Estimates, from a fitted model

Columns: ML-estimated forbidden gap [eV]; ML-estimated modulus of compression [GPa]; ML-estimated point of fusion [kelvin]; ML-estimated formation enthalpy [eV per atom]; ML-estimated heat conductivity [W/(m K)]
Zn2NiO3 | 3.45, 174, 1900, -1.60, 7.7
ZrWO5 (zirconium tungsten oxide) | 3.80, 79, 1900, -2.83, 3.91
Na4Mg(SiTe3)2 | 2.11, 24.0, 930, -0.79, 0.62
RbMgBr3 (rubidium magnesium bromide) | 6.33, 18.4, 820, -1.96, 0.72
K2Sm0.16Nd1.84Zr3O10 | 4.92, 127, 2300, -3.49, 2.27
CsLaP2Se6 | 2.50, 21.5, 1100, -1.03, 0.64
BaTe0.92S0.08 | 3.10, 33.8, 2000, -2.04, 2.82
Mg2Si0.9Ga0.1 | 0.83, 54, 1300, -0.21, 3.95
Gd0.9Pr0.1Cl3 | 5.55, 38.9, 940, -2.62, 1.20
Y3Sb2O10 (No. 12) | 4.40, 155, 2100, -2.92, 4.63
Li7Ta3S10.2Te0.8 | 1.72, 36.4, 1200, -1.32, 1.09
CsLaSe2 (cesium lanthanum selenide) | 3.20, 33.6, 1600, -2.03, 1.46
Ca6GeSe8 | 2.30, 46.2, 1600, -1.84, 1.26
Gd2GaCoO6 (R-3c) | 2.58, 186, 2000, -2.83, 3.86
PrAgS2 (praseodymium silver sulfide) | 2.07, 65, 1500, -1.55, 1.02
LiNb0.1Ta0.9O3 | 4.29, 135, 1700, -2.93, 3.90
H6NaO7Tc | 3.75, 22.9, 510, -1.23, 1.53
BaYFeSe3 (Pnma) | 1.13, 46.3, 1500, -1.72, 1.15
K3HIr0.4Pt0.6S2Cl2O6 | 2.41, 21.3, 730, -1.53, 1.13
Pb3H4C6O8F6 | 4.34, 29.2, 610, -1.32, 1.05
La0.99Nd0.01O2 (lanthanum neodymium oxide) | 4.47, 143, 2500, -3.30, 4.46
HIO4 | 3.46, 21.2, 400, -0.31, 2.75
Ba4TiP2.8As1.2 | 0.94, 37.0, 1600, -1.26, 0.94
Ca3Bi2(SCl4)2 | 2.75, 30.1, 860, -1.82, 0.72